tin (100) deposited on Hf-ended strontium hafnate (010) (orthorhombic perovskite structure) was studied in ML-r2SCAN+rVV10 with HSE06 band edges, where its electron injection barrier equals 2.28 eV.